Surrogate-model predictions

surrogate HSE06 run on rhombohedral LaAlO3 in R-3c, substitutional boron impurity at the aluminum site neighboring a substitutional tin impurity at the aluminum site finished: E_bind for B_Al[0] + Sn_Al[+] ⇌ (B_Al-Sn_Al)[+] (positive if bound) = 0.21 eV